Values estimated by a neural network for possibly hypothetical materials (not first-principles results):

According to ML-r2SCAN meta-GGA, Ag2MnTeO6 in P-31c has an electronic permittivity by r2SCAN of 6.01.
According to ML-r2SCAN+U+rVV10 and HSE06, CaCl3 in P-1 has an electronic permittivity of 2.92.
At the ML-r2SCAN and HSE06 level, AgGdS2 in P21/c shows an electronic permittivity of 7.09.
At the ML-r2SCAN meta-GGA level, C7H12O10SZn in Cc shows an electronic permittivity by r2SCAN of 2.65.
According to ML-HSE06 hybrid DFT, O3ZnZr in R3c has an electronic permittivity of 4.23.
According to ML-HSE06 hybrid DFT, Ba2Sr6Sn9S17 in C2/c has an electronic permittivity of 7.04.
According to ML-HSE06 hybrid DFT, AlGdO6Te in P-31c has an electronic permittivity of 3.41.
According to ML-r2SCAN meta-GGA, CsO4OsRb in I-4 has an electronic permittivity of 2.79.
At the ML-r2SCANh level, Rb3AsO4 in P2/c shows an electronic permittivity of 2.46.
According to ML-r2SCAN meta-GGA, AgHgPSe4 in I-4 has an electronic permittivity by r2SCAN of 8.3.
According to ML-HSEsol, Rb3BiSe3 in P213 has an electronic permittivity of 4.10.
According to ML-HSE06 hybrid DFT, O8P2SrTi in C2/m has an electronic permittivity of 3.10.